Rough figures, taken from calculations and perturbed at random.

For a F–vacancy defect pair (FO–VTi) in rutile TiO2 (remark: sensitive to the host's soft mode; F_O–v_Ti can rearrange into a lower defect), the approximate DFT-r2SCAN lowest energy found relative to the nearest pair (charge -3, 3.49 Å apart) is about 0.87 eV.
Turning to a Ga–P defect pair (GaGe–PGe) in Ge-I, the approximate DFT-r2SCAN lowest energy found relative to the nearest pair (charge 0, 5.68 Å apart) amounts to 0.4 eV.
Note on a Hf–N defect pair (HfIn–NO) in bixbyite In2O3: lowest energy found relative to the nearest pair (charge 0, 4.3 Å apart) with approximate DFT-r2SCAN is 0.20 eV.
For a S–S defect pair (SN–SN) in wurtzite AlN, the lowest energy found relative to the nearest pair (charge +2, 4.37 Å apart) at the approximate DFT-r2SCAN level of theory is -0.23 eV.
The lowest energy found relative to the nearest pair (charge -2, 4.77 Å apart) for a C–Se defect pair (CS–SeS) in 2H-MoS2 (remark: C_S–Se_S(-2) has its parts in two layers), according to approximate DFT-r2SCAN, is 0.02 eV.
The short answer is that the approximate DFT-r2SCAN lowest energy found relative to the nearest pair (charge -3, 3.88 Å apart) for a C–Y defect pair (CO–YZr) in monoclinic ZrO2 (P21/c, monoclinic) is -0.58 eV.
For a Sb–Sb defect pair (SbSi–SbSi) in diamond cubic Si (Fd-3m, cubic), approximate DFT-r2SCAN gives the lowest energy found relative to the nearest pair (charge +2, 4.52 Å apart) as about -0.17 eV.
Approximate DFT-r2SCAN lowest energy found relative to the nearest pair (charge 0, 3.73 Å apart) for a C–W defect pair (CO–WHf) in monoclinic HfO2 (P21/c, monoclinic) (remark: C_O–W_Hf can rearrange into a lower defect): about 3.71 eV.
When a F–vacancy defect pair (FO–VZr) in monoclinic ZrO2 (remark: F_O–v_Zr can rearrange into a lower defect) is treated with approximate DFT-r2SCAN, the lowest energy found relative to the nearest pair (charge -3, 4.57 Å apart) is 0.81 eV.
In the case of a F–Sr defect pair (FO–SrHf) in HfO2 (Pca21, orthorhombic), the lowest energy found relative to the nearest pair (charge -1, 4.02 Å apart) from approximate DFT-r2SCAN is 0.66 eV.
For a F–In defect pair (FO–InHf) in baddeleyite-type HfO2, the lowest energy found relative to the nearest pair (charge 0, 4.28 Å apart) at the approximate DFT-r2SCAN level of theory is about 0.40 eV.
For an Al–Sn defect pair (AlGe–SnGe) in diamond-cubic Ge, we find the approximate DFT-r2SCAN lowest energy found relative to the nearest pair (charge -1, 4.01 Å apart) to be about -0.31 eV.
